Surrogate-model predictions for materials that may not exist (not calculations):

Crystal  System  Theory  Solution energy E_sol (elemental solute reference) [eV]
Nb  dilute Zr impurity  ML-r2SCAN meta-GGA  0.41